Sr$_2$RuPbC$_{24}$H$_{24}$Cl$_8$ [No. 2] | ML-r²SCAN | electronic part of the relative permittivity at the r²SCAN level: 3.75
AuInCr$_4$S$_8$ [No. 216] | ML-r²SCAN | clamped-ion dielectric permittivity ε(∞): 10.0
Ca$_3$HgO$_4$ [No. 59] | ML-HSE | clamped-ion dielectric permittivity ε(∞): 3.70
Sc$_6$BiIrO$_{12}$ [No. 148] | ML-HSE06, on the structure from r2SCAN+U | clamped-ion dielectric permittivity ε(∞): 4.64
ZnGaCrO$_4$ [No. 74] | ML-r2SCAN+U | clamped-ion dielectric permittivity ε(∞): 4.22
BiGaO3 [R-3c] | ML-PBE0 | clamped-ion dielectric permittivity ε(∞): 5.77
Mg$_3$BaO$_4$ [No. 12] | ML-r²SCAN | clamped-ion dielectric permittivity ε(∞): 3.33
Hg$_4$S$_2$O$_3$ [No. 121] | ML-r²SCAN | electronic part of the relative permittivity at the r²SCAN level: 6.94